ML-r2SCAN+rVV10 gives MgHfCl6(01-12) surface (space group R-3, #148) a specific surface energy of 0.21 J/m2.
ML-r2SCAN+rVV10 predicts that La6Ge2Sb3Te(1 0 0) surface (space group C2/m, #12) has a specific surface energy of 0.73 J/m2.
ML-r2SCAN meta-GGA predicts that Cu13Ga2(0 1 0) surface (space group C2/m, #12) has a specific surface energy of 1.54 J/m2.
ML-r2SCAN+rVV10 gives the (10-12) surface of SrUHfS6 (space group P-31c) a specific surface energy of 0.50 J/m2.
ML-r2SCAN meta-GGA gives MnFe8Ru3(1 1 3) surface (space group Pmmm, #47) a specific surface energy of 2.48 J/m2.
ML-DFT (PBEsol) gives the (10-10) surface of Pb5V3O12F (space group P63/m) a specific surface energy of 0.37 J/m2.
ML-r2SCAN meta-GGA predicts that ThRh3P2(0001) surface (space group P6/mmm, #191) has a specific surface energy of 1.51 J/m2.
ML-r2SCAN+rVV10 gives SmAuBi2(1 0 1) surface (space group P4/nmm, #129) a specific surface energy of 0.79 J/m2.
ML-r2SCAN meta-GGA predicts that ordered K0.5Li0.5C(2 1 0) surface (space group Pnma, #62) has a specific surface energy of 0.31 J/m2.
ML-r2SCAN meta-GGA predicts that HgTaO2F(01-11) surface (space group P3_121, #152) has a specific surface energy of 0.49 J/m2.
ML-r2SCAN meta-GGA predicts that YRuAs2(1 0 0) surface (space group Pnma, #62) has a specific surface energy of 1.15 J/m2.
ML-r2SCAN meta-GGA predicts that the (211) surface of LaGa3O3 (space group Pmma) has a specific surface energy of 0.61 J/m2.
ML-r2SCAN meta-GGA predicts that Ta8V3Mo2(1 0 3) surface (space group P-1, #2) has a specific surface energy of 2.71 J/m2.
ML-r2SCAN meta-GGA gives Heusler Ni2NbSn(1 0 0) surface a specific surface energy of 1.86 J/m2.
ML-r2SCAN+rVV10 gives CsHgAlTe3(1 0 0) surface (space group P2_1/c, #14) a specific surface energy of 0.21 J/m2.
ML-r2SCAN meta-GGA predicts that BaZnGe(10-11) surface (space group P6_3/mmc, #194) has a specific surface energy of 0.75 J/m2.
ML-DFT (PBEsol) predicts that CdIn22GeO32(1 1 0) surface (space group P-42m, #111) has a specific surface energy of 0.62 J/m2.
ML-r2SCAN meta-GGA predicts that Na2InBiS4(11-23) surface (space group R3, #146) has a specific surface energy of 0.38 J/m2.
ML-r2SCAN meta-GGA gives the (001) surface of V12ReGe3 (space group Pmmm) a specific surface energy of 2.56 J/m2.
ML-r2SCAN meta-GGA predicts that the (011) surface of Ac7Ni2Te2 (space group Imm2) has a specific surface energy of 0.60 J/m2.
ML-r2SCAN meta-GGA predicts that ZrRhPdAl(1 0 0) surface (space group F-43m, #216) has a specific surface energy of 1.98 J/m2.
ML-r2SCAN meta-GGA gives Ca2ZnTe6(0001) surface (space group P-31m, #162) a specific surface energy of 0.10 J/m2.
ML-r2SCAN meta-GGA predicts that the (11-20) surface of CsCuCd12S14 (space group R3) has a specific surface energy of 0.38 J/m2.
ML-r2SCAN meta-GGA gives SbNb6Al(0 0 1) surface (space group Pmm2, #25) a specific surface energy of 2.07 J/m2.
ML-r2SCAN meta-GGA predicts that HfTaVN(1 0 0) surface (space group P4/nmm, #129) has a specific surface energy of 2.50 J/m2.
ML-r2SCAN+rVV10 gives Sr4SnAs4(2 1 0) surface (space group P-43n, #218) a specific surface energy of 0.86 J/m2.
ML-r2SCAN meta-GGA predicts that U2RhSi3(10-10) surface (space group P6/mmm, #191) has a specific surface energy of 1.76 J/m2.
ML-r2SCAN meta-GGA predicts that the (001) surface of Co2CuPd (space group Cmcm) has a specific surface energy of 1.79 J/m2.
ML-r2SCAN+rVV10 gives the (10-3) surface of YIn3I6 (space group P21/c) a specific surface energy of 0.19 J/m2.
ML-r2SCAN meta-GGA gives the (010) surface of Nb4NiSnRh7 (space group Cmmm) a specific surface energy of 2.00 J/m2.
ML-r2SCAN meta-GGA gives the (100) surface of Cu2InF8 (space group C2/m) a specific surface energy of 0.34 J/m2.
ML-r2SCAN meta-GGA predicts that the (001) surface of Be3As2 (space group P42/nmc) has a specific surface energy of 0.56 J/m2.